| Formula | Space group | Case | Theory | Remark | Result |
|---|---|---|---|---|---|
| ZrTeCS | #107 | - | ML-r2SCAN | - | energy of formation -0.83 eV per atom |
| β-Al0.75In0.25GaO3/β-Al0.75In0.5Ga0.75O3 on β-Ga2O3(−201) | - | - | an ML model of a dielectric-dependent hybrid + SOC | this method failed a lab check | hole barrier from the first layer into the second -0.26 eV |
| Cr2GeSe3S | P63mc | - | ML-r2SCAN | - | predicted band gap 0.03 eV |
| Ba6Be2SbAs3BrCl3 | #2 | - | ML-r2SCAN+rVV10 | - | mean electron mass 0.68 electron masses |
| Ti2Ga on AlGaN2(000-1) | - | - | ML-r2SCAN with HSE06 band edges | this method failed a lab check | electron barrier 1.28 eV |
| NiScF6 | #2 | at 300 K | ML-r2SCAN+U | - | isotopically pure lattice thermal conductivity 4.9 W/(m K) |
| crystalline TiN/a-HfO2 | - | - | ML-r2SCAN | a learned potential made the glass | unrelaxed work of separation 1.80 J/m² |
| AgSn on amorphous SiO2 | - | - | ML-r2SCAN | a learned potential made the glass | unrelaxed work of separation 0.04 J/m² |
| ScGa3N4 | Cm | Si on N's site | ML-r2SCAN with HSE06 band edges | further charges may be stable | transition level above valence band (+1/0) 1.49 eV |
| Sc6Cr4In3Ga3W6 | P-6m2 | (10-10) surface | ML-r2SCAN | - | surface energy 1.73 J/m² |
| Ba2CdWO6 | #225 | (100) facet | ML-r2SCAN+U | - | surface energy 1.09 J/m² |
| VAsW2Au3Se2 | #2 | - | ML-r2SCAN+U+rVV10 | without LO-TO splitting | top optical phonon 278 cm⁻¹ |
| single-layer GaTe/NiSi2(110) | - | - | ML-r2SCAN+rVV10 with HSE06 band edges | this method failed a lab check | electron barrier 0.86 eV |
| amorphous B0.38C0.46N0.16 (2.751 g/cc) | - | - | ML-r2SCAN+rVV10 | a learned potential made the glass | formation energy 0.08 eV/atom |
| single-layer SnS/VN(100) | - | - | ML-r2SCAN+rVV10 | - | unrelaxed work of separation 0.66 J/m² |
| P-3m1 Ag2BaS2(0001) on I-4 Cu2ZnSnSe4(100) | - | - | ML-r2SCAN+rVV10 with HSE06 band edges | - | valence offset (film less substrate) 0.08 eV |